Estimated by a model fitted to DFT

c-BN, complex of substitutional carbon on the boron site and substitutional chlorine on the nitrogen site by surrogate hybrid DFT (HSE06) => E_b ((C_{B}–Cl_{N})^• formed from C_{B}^• + Cl_{N}^×, positive means attraction) 3.09 eV
alpha-quartz GeO2 (P3121), Te on O's site next to Zn on Ge's site by ML-hybrid DFT (HSE06) => E_b (E_F at midgap, positive means attraction) 2.53 eV
ZnGaInO4 (P2/m), complex of substitutional yttrium on the zinc site and a fluorine interstitial defect, ordered alloy by estimated hybrid DFT (HSE06) (remark: shallow levels aren't counted) => E(+/0) - E_VBM 0.53 eV
cubic Y2O3 (Ia-3), La on Y's site next to Mg on Y's site by ML-hybrid DFT (HSE06) (remark: shallow levels aren't counted) => E_CBM - E(+/0) 4.74 eV
low quartz (SiO2), complex of substitutional beryllium on the silicon site and a lithium interstitial defect by ML-estimated hybrid DFT (HSE06) (remark: shallow levels aren't counted) => E(0/-) - E_VBM 1.76 eV
ordered Hf0.5Zr0.5O2 (Pc), complex of substitutional nitrogen on the oxygen site and substitutional silicon on the zirconium site, ordered alloy by estimated hybrid DFT (HSE06) => E_b (E_F at the CBM, positive means attraction) -0.6 eV
GaP, complex of substitutional calcium on the gallium site and substitutional indium on the gallium site by estimated hybrid DFT (HSE06) => E_b ((Ca_{Ga}–In_{Ga})′ formed from Ca_{Ga}′ + In_{Ga}^×, positive means attraction) -0.04 eV
bixbyite In2O3 (Ia-3), complex of substitutional barium on the indium site and substitutional hafnium on the indium site by surrogate hybrid DFT (HSE06) => E_b (neutral pair from neutral constituents, positive means attraction) 2.38 eV
alpha-Al2O3, complex of substitutional lithium on the aluminum site and a missing aluminum atom by estimated hybrid DFT (HSE06) => E_b ((Li_{Al}–v_{Al})′′′ formed from Li_{Al}′′ + v_{Al}′, positive means attraction) 0.02 eV
AlN, complex of substitutional zinc on the aluminum site and interstitial nitrogen by surrogate hybrid DFT (HSE06) (remark: shallow levels aren't counted) => E(+/0) - E_VBM 1.23 eV
ZnO, diffusion of interstitial fluorine, charge state +1 by surrogate DFT (r2SCAN) => migration barrier 1.36 eV
beta-Ga2O3 (C2/m), complex of substitutional manganese on the gallium site and substitutional selenium on the oxygen site by ML-hybrid DFT (HSE06) (remark: shallow levels aren't counted) => E(3+/2+) - E_VBM 1.02 eV